Output of a DFT surrogate

Os(0001) on NaTaO3(001) (orthorhombic perovskite structure) was studied in ML-r2SCAN+rVV10 with HSE06 band edges, where its Φ<sub>Bn</sub> equals 0.59 eV.